# Estimates from a network trained on simulations for possibly hypothetical materials

compound, symmetry, case, theory, total magnetic moment change ΔM upon vacancy formation [μ_B]
tetragonal Sb2Pd7ScP3, "I-4m2, tetragonal", neutral Va_{Sc}, ML-DFT (r2SCAN), 0.00